The numbers that follow are not calculations or measurements: all are machine-learned estimates of what the specified method would give. Some random noise has been added.

In the case of an extra Pt atom between lattice sites attached to the CV complex in Ge (Fd-3m), the trap binding energy (last interstitial only, all species neutral, positive if trapped) from ML-estimated HSE06 is 4.7 eV.
The relaxed separation energy per unit area for the Nb(110)/PtCoO2(01-12) (delafossite structure) interface with a sheet density of 9.4e14 O atoms per cm² (remark: not checked against measurements), according to ML-estimated r2SCAN, is about 1.7 J/m2.
Density functional theory with ML-estimated HSE06 puts the complex binding energy (sum of the two neutral formation energies minus that of the neutral pair) for a pair of adjacent defects in monoclinic ZrO2 comprising F on the O sublattice and the Se_O substitutional defect at about 0.2 eV.
For the incremental binding energy (separate cluster and interstitial minus the combined complex, all neutral) of a vacancy whose nearest neighbours include one Sb in germanium with N at an interstitial site attached, ML-estimated HSE06 yields 2.6 eV.
The entry for the P-on-Si substitution at the interface between ZrVSi and SiGe(110) (remark: an idealized interface) records the ML-estimated r2SCAN dopant segregation energy (positive if the dopant prefers the semiconductor interior to every interface site) as about -2.2 eV.
Within the ML-estimated HSE06 approximation, the neutral-pair binding energy (positive when the pair is more stable than its separate neutral parts) for the O vacancy and Y substituting for Sn in adjacent positions in the SnO2 lattice takes the value 2.7 eV.
Next is a single Ru adatom next to the H_Se substitutional defect in monolayer WSe2, where ML-estimated HSE06 puts the neutral complex binding energy at about 2.7 eV.
For one P atom in place of a host O atom and one Mg atom in place of a host Si atom on neighbouring sites in SiO2 (P3221), we find the ML-estimated HSE06 pair stabilization energy (energy saved by combining two neutral defects into a neutral complex) to be about 4.89 eV.
Based on ML-estimated r2SCAN, the interface segregation energy (referenced to the dopant inside the semiconductor, negative if the best interface site attracts it) for the C_Ge substitutional defect at the interface between ZrSi2 and Ge(111) (remark: an idealized interface) is estimated at -1.0 eV.
We report the ML-estimated r2SCAN work of separation (relaxed separated slabs minus the joined interface, per unit area, with the impurity on its preferred side) for Sr-ended SrSnO3(010) (orthorhombic perovskite structure) coated with Pd(001), with Ti at 0.89 monolayer coverage at the boundary (remark: not checked against measurements) as 2.15 J/m2.
Using ML-estimated r2SCAN, we find that the interfacial segregation energy (energy at the preferred interface site, taking the semiconductor interior as zero) for substitutional Be on the Si site at an interface site in the PdSn4/Si(110) stack (remark: an idealized interface) is about -1.3 eV.
